Estimates for ideal, clean interfaces

* P63/mmc MnAs(10-10) on Pm-3m YPd3(100): surrogate r²SCAN+rVV10 work of separation 2.4 J/m²